{"compound": "a-Nb14.5Mg13.1Ti7.8O64.7", "method": "ML-r2SCAN", "remark": "a learned potential made the glass", "static relative permittivity": 20.5}